These calculated values have been blurred a little, so none is exact

We ran approximate HSE06 on Nb at a Hf site paired with Zr on the Hf site in baddeleyite-type HfO2 and found that its energy gain upon Nb_Hf(-1) + Zr_Hf(0) → Nb_Hf–Zr_Hf(-1) is -0.52 eV.